# Learned estimates of DFT results (not calculations)

[ML-r²SCAN] CaHf2Si [Cmcm, orthorhombic], (001) slab: work function Φ = 3.4 eV
[ML-r²SCAN] InLaAs4Si4 [P4/mmm, tetragonal], (001) slab: work function Φ = 4.4 eV